# Machine-learning estimates for materials that may not exist (not calculations)

Task: estimate the ML-r2SCAN with HSE06's shift result for amorphous Ge35S27Te38 (remark: a learned potential made the glass; this method failed a lab check).
Answer: predicted optical band gap Eg from the Tauc plot 0.74 eV

Q: What does ML-r2SCAN with HSE06's shift give for amorphous As73Al27 oxide (remark: a learned potential made the glass; this method failed a lab check)?
A: The predicted optical band gap Eg from the Tauc plot is 4.64 eV.

Q: What does ML-r2SCAN with HSE06's shift give for amorphous Ge51S6Se43 (remark: a learned potential made the glass; this method failed a lab check)?
A: The predicted optical band gap Eg from the Tauc plot is 0.82 eV.

Task: estimate the ML-r2SCAN with HSE06's shift result for amorphous Ta0.69Hf0.24Nb0.07O2.38 (remark: a learned potential made the glass; this method failed a lab check).
Answer: predicted optical band gap Eg from the Tauc plot 4.60 eV